Surrogate-model predictions

With ML-predicted r2SCAN+rVV10, we obtain for BaF2(110) on a BiInO3(010) substrate a work of separation (WoS) of 0.76 J/m^2.
With ML-predicted r2SCAN+rVV10, we obtain for Ti3AlC(100) on a CoSi2(110) substrate a work of separation (WoS) of 3.38 J/m^2.
With ML-predicted r2SCAN+rVV10, we obtain for YF3(101) on a MgBr2(0001) substrate a work of separation (WoS) of 0.18 J/m^2.
Calculations on Bi(0001) on a FeNi3(111) substrate with ML-predicted r2SCAN+rVV10 yield a work of separation (WoS) of 1.43 J/m^2.
With ML-predicted r2SCAN+rVV10, we obtain for fcc Co(110) on an YVO4(100) substrate (remark: this method failed a lab check: work of separation) a work of separation (WoS) of 1.16 J/m^2.
Calculations on Fddd TiGe2(001) on Pmmn Cu3Al(100) with ML-predicted r2SCAN+rVV10 yield a work of separation (WoS) of 2.67 J/m^2.
Calculations on La(001)/rock salt-structured ZrC(001) with ML-predicted r2SCAN+rVV10 (remark: this method has passed no lab check, and failed one on pairs that react) yield an interfacial cleavage energy of 1.98 J/m^2.
Calculations on ScB2(11-20) on a Ni2B(211) substrate with ML-predicted r2SCAN+rVV10 yield a work of separation (WoS) of 4.32 J/m^2.
Calculations on Co2AlSi2(01-11) on a Nb2Se9(001) substrate with ML-predicted r2SCAN+rVV10 (remark: this method failed a lab check: work of separation) yield a work of separation (WoS) of 1.21 J/m^2.
With ML-predicted r2SCAN+rVV10, we obtain for Ti3Ge(110) on a ZnSnF6(01-12) substrate (remark: this method failed a lab check: work of separation) a work of separation (WoS) of 2.32 J/m^2.
Calculations on Mo2GaC(0001) on a MgO2H2(0001) substrate with ML-predicted r2SCAN+rVV10 (remark: this method failed a lab check: work of separation) yield a work of separation (WoS) of 0.77 J/m^2.
With ML-predicted r2SCAN+rVV10, we obtain for Sr(111)/Ta-ended TaN(10−12) (tungsten carbide type) (remark: this method has passed no lab check, and failed one on pairs that react) an interfacial cleavage energy of 1.83 J/m^2.